A machine-learned model estimated all of the following values to approximate the stated functional; they are not calculations or measurements. Some random noise has been added.

The predicted dopant segregation energy (positive if the dopant prefers the semiconductor interior to every interface site) for Li at an interstitial site at an interface site in the ErAs/Si(001) stack (remark: an idealized interface), using ML-predicted r2SCAN, is -1.7 eV.
According to ML-predicted r2SCAN, the dopant segregation energy for the V$_{3}$B$_{2}$ (relaxed from COD 1510850)/Si(111) heterointerface hosting In on the Si sublattice (remark: an idealized interface) equals -1.6 eV.
In this work, the best-site segregation energy (interface minus semiconductor interior) for one Al atom in an interstitial position at the plane of contact between a-CaO and Si(001) (remark: an idealized interface; a learned potential made the glass) at the ML-predicted r2SCAN level is -0.6 eV.
The ML-predicted r2SCAN result for the dopant segregation energy (best interface site relative to the semiconductor interior, negative if the interface is preferred) of an interstitial Ta atom at the FeB$_{4}$/Si(110) interface (remark: an idealized interface) is -3.0 eV.
The ML-predicted r2SCAN value of the dopant segregation energy (positive if the dopant prefers the semiconductor interior to every interface site) for interstitial Cl at the junction of Hf$_{5}$Ge$_{3}$ and Ge(111) (remark: an idealized interface) is -4.2 eV.
The ML-predicted r2SCAN prediction for the segregation energy per atom (most stable interface position minus a position inside the semiconductor) of Se on a host lattice site at the PdH/Si(111) interface (remark: an idealized interface) is -1.5 eV.
The segregation energy (final minus initial energy as the dopant leaves the semiconductor interior for the best interface site) that ML-predicted r2SCAN assigns to the Co interstitial sitting between the NbS film and the Si(001) surface (remark: an idealized interface) is about -1.77 eV.
Based on ML-predicted r2SCAN, the energy of segregation (dopant at the optimal interface site minus dopant in the semiconductor) for substitutional Al on the Si site at an interface site in the PdGa$_{5}$/Si(001) stack (remark: an idealized interface) is estimated at -1.5 eV.
Going by ML-predicted r2SCAN, the segregation energy (minimum dopant energy over interface sites minus its energy within the semiconductor) for interstitial Pt sitting between the Ca$_{5}$Ge$_{3}$ film and the Si(110) surface (remark: an idealized interface) should be -2.9 eV.
Our ML-predicted r2SCAN estimate of the best-site segregation energy for an extra O atom between lattice sites where Sb meets SiGe(001) (remark: an idealized interface) is -0.28 eV.
The ML-predicted r2SCAN result for the segregation energy (final minus initial energy as the dopant leaves the semiconductor interior for the best interface site) of one Bi atom in place of a host Si atom at the buried interface of ScSi-covered SiGe(001) (remark: an idealized interface) is about -1.0 eV.
Modelling a single Cr interstitial at the junction of NiSi$_{2}$ and Ge(001) (remark: an idealized interface) with ML-predicted r2SCAN, one finds that the dopant segregation energy (positive if the dopant prefers the semiconductor interior to every interface site) is -3.4 eV.
Our ML-predicted r2SCAN estimate of the dopant segregation energy for a single Be atom replacing Si located at the Si(111)/Lu$_{3}$Si$_{5}$ (AlB2 type with ordered vacancies) boundary (remark: an idealized interface) is -1.44 eV.
The ML-predicted r2SCAN result for the bulk-to-interface segregation energy of a single C interstitial at the interface of Ge(001) with an overlayer of VIr$_{3}$ (remark: an idealized interface) is -3.4 eV.
Note that the ML-predicted r2SCAN segregation energy (negative when the best interface site is more stable than a site inside the semiconductor) for Zr at an interstitial site at the interface between a-Ga$_{0.7}$La$_{0.3}$O$_{1.5}$ and Si(001) (remark: an idealized interface; a learned potential made the glass) is -3.16 eV.
